Formula  Method  Remark  Ec(second layer) - Ec(first layer) [eV]
Sn/Si0.53125Ge0.46875 on Si0.25Ge0.75(001)  ML-HSE06 with spin–orbit coupling  this method failed a lab check  -0.24
In0.125Al0.6875Ga0.1875P/In0.25Al0.5Ga0.25As0.0625P0.9375 interface on Al0.625Ga0.375As(001)  ML-HSE06 with spin–orbit coupling  this method failed a lab check  0.16
GaAsP (P content 25%)/AlP interface on GaAs(001)  ML-HSE06 with spin–orbit coupling  this method failed a lab check  -0.47
Si0.375Ge0.5625Sn0.0625/Si0.3125Ge0.6875 on Si0.6875Ge0.3125(001)  ML-HSE06 with spin–orbit coupling  this method failed a lab check  0.05
Al0.125Ga0.875P/GaAs0.4375P0.5625 on GaAs(110)  ML-HSE06 with spin–orbit coupling  this method failed a lab check  0.08
In0.3125Al0.6875As0.8125Sb0.1875/GaAsP (P content 56.25%) interface on InP(001)  ML-HSE06 with spin–orbit coupling  this method failed a lab check  -0.33
In0.625Al0.0625Ga0.3125As/InGaSb (In content 6.25%) interface on GaAs(001)  ML-HSE06 with spin–orbit coupling  this method failed a lab check  0.53
InGaSb (In content 31.25%)/AlGaSb (Al content 68.75%) interface on GaSb(001)  ML-HSE06 with spin–orbit coupling  this method failed a lab check  0.58
In0.3125Al0.6875Sb/In0.25Ga0.75Sb on In0.3125Ga0.6875Sb(001)  ML-HSE06 with spin–orbit coupling  this method failed a lab check  -0.78
InGaSb (In content 43.75%)/InP interface on InP(001)  ML-HSE06 with spin–orbit coupling  this method failed a lab check  -0.29
HgMgTe (Hg content 12.5%)/CdSTe (Te content 68.75%) interface on MgS0.3125Te0.6875(001)  ML-HSE06 with spin–orbit coupling  this method failed a lab check  -1.00
ZnSTe (Te content 31.25%)/Hg0.0625Zn0.1875Cd0.75S interface on Hg0.5Zn0.5S(001)  ML-HSE06 with spin–orbit coupling  this method failed a lab check  -0.90
In0.625Ga0.375As0.125P0.875/InGaP (In content 81.25%) interface on InP(001)  ML-HSE06 with spin–orbit coupling  this method failed a lab check  0.00
Zn0.375Cd0.625Se/In0.8125Ga0.1875As0.5P0.5 on InP(001)  ML-HSE06 with spin–orbit coupling  this method failed a lab check  -0.07
AlAsSb (Sb content 68.75%)/ZnTe interface on Zn0.75Cd0.25Te(001)  ML-HSE06 with spin–orbit coupling  this method failed a lab check  0.27
InGaAs (In content 87.5%)/In0.4375Ga0.5625As0.6875Sb0.3125 interface on In0.75Al0.25As(001)  ML-HSE06 with spin–orbit coupling  this method failed a lab check  0.27